Machine-learning estimates for possibly hypothetical materials (not first-principles results):

[ML-r2SCAN+rVV10] CaYAgTe2S (Cmcm): electron band mass = 0.59 mₑ